monoclinic C$_{18}$H$_{13}$BrO$_2$Te [P2$_1$] by ML-hybrid DFT (HSE06) → predicted band gap 3.22 eV
monoclinic Rb$_2$Sb$_4$O$_{11}$ [C2/m] by ML-hybrid DFT (HSE06) → predicted band gap 3.78 eV
rhombohedral rubidium potassium tin iodide (Rb$_3$K$_3$SnI$_8$) [R$\bar{3}$m] by ML-hybrid DFT (HSE06) → predicted band gap 3.74 eV
rhombohedral lead(IV) sulfide (PbS$_2$) [R32] by ML-hybrid DFT (HSE06) → predicted band gap 0.95 eV
orthorhombic CsNaSiF$_6$ [C222$_1$] by an ML model of an optimally tuned hybrid with spin-orbit coupling → predicted band gap 11.26 eV
tetragonal Rh-In compound Rh$_3$In [I4/mmm] by ML-hybrid DFT (HSE06) → predicted band gap 0.00 eV
monoclinic CrNb$_2$O$_5$N [Cm] by ML-hybrid DFT (HSE06) → predicted band gap 2.82 eV
Ba3Al2CdRu2O12 [R-3m] by ML-GW (G₀W₀@r2SCAN) → predicted band gap 1.99 eV